Learned estimates of DFT results (not calculations)

When LuTe3 (2L) is calculated with ML-r2SCAN+rVV10 (remark: this method failed a lab check), the work of separation is 0.39 J/m².